Task: estimate the ML-r²SCAN result for monoclinic V₅Ru₆Ge (P2/m).
Answer: rms Fermi velocity ⟨v_F²⟩^(1/2) 2.22 ×10⁵ m/s

Task: estimate the ML-r²SCAN result for monoclinic Mn₅Rh₆Sn (C2/m).
Answer: rms Fermi velocity ⟨v_F²⟩^(1/2) 3.14 ×10⁵ m/s

Task: estimate the ML-r²SCAN result for orthorhombic Au₂Sb (Cmcm).
Answer: rms Fermi velocity ⟨v_F²⟩^(1/2) 10.2 ×10⁵ m/s

Q: What does ML-r²SCAN give for Y2Ru3Zn2 (C2/m)?
A: The rms Fermi velocity ⟨v_F²⟩^(1/2) is 3.69 ×10⁵ m/s.

Task: estimate the ML-r²SCAN+U result for Ag2RbRhO4 (P2/m).
Answer: rms Fermi velocity ⟨v_F²⟩^(1/2) 2.16 ×10⁵ m/s

Task: estimate the ML-r²SCAN result for orthorhombic La₃ZnTe₆ (Cmc2₁).
Answer: rms Fermi velocity ⟨v_F²⟩^(1/2) 2.37 ×10⁵ m/s

Q: What does ML-r²SCAN give for tetragonal Mg₇Ir₂In (I4/mmm)?
A: The rms Fermi velocity ⟨v_F²⟩^(1/2) is 6.92 ×10⁵ m/s.

Task: estimate the ML-r²SCAN result for tetragonal Mn₁₀Sn₁₄Pd₂₇Pt₃Au₆ (P4/mmm).
Answer: rms Fermi velocity ⟨v_F²⟩^(1/2) 5.96 ×10⁵ m/s